Estimates from a network trained on simulations for real and hypothetical materials

According to ML-r2SCAN+rVV10, Rb6Sr6Bi5F (P21/c, monoclinic) has a hole mass of 5 m_e. According to ML-r2SCANh, GeTaN3 (Pnma, orthorhombic) has a static dielectric constant of 32. At the ML-r2SCAN with HSE06 band edges level, the TiH2/ZnO(10-10) metal-semiconductor junction (remark: this method failed a lab check) shows an electron barrier of -0.2 eV. At the ML-DFT (r2SCAN) level, HfZr3Fe4Ge2Te2 (Pmm2) shows a bulk modulus of 120 GPa.